Surrogate-model predictions for materials that may not exist.

Formula	Space group	Method	low-frequency dielectric constant
NaZnP	F-43m	ML-r2SCAN	15.1
Cu2ThSe3	Cmcm	ML-r2SCAN	17.6
MgAl2Si2O8	P-1	ML-r2SCAN+D4	5.55
In6WO12	R-3	ML-r2SCAN	36.3
CsNdSiS4	P21	ML-r2SCAN and r2SCAN+rVV10	9.0
K4Ir3RhSe6S2	R-3m	ML-r2SCAN and r2SCAN+rVV10	11.7
BaVO3	Pnma	ML-r2SCAN+U, with HSE06's ε∞	14.0
Ta3Al2MoN9	P-4m2	ML-r2SCAN	39.4
B3AlO6	P-1	ML-r2SCAN	5.06
HgCdAsBr	Pmc21	ML-r2SCAN+rVV10	10.8
Na3Zn2Bi15Te25S	C2/c	ML-r2SCAN+rVV10	71
CsHf2(PO4)3	R-3c	ML-r2SCAN	9.3
FeTcO3	Imma	ML-r2SCAN and HSE06	18.4
Bi6TeO12	R-3	ML-r2SCAN	27.5
MnSn3S6	P21/m	ML-r2SCAN	20.5
ZnCoIn4O8	F-43m	ML-r2SCAN+U and HSE06	9.9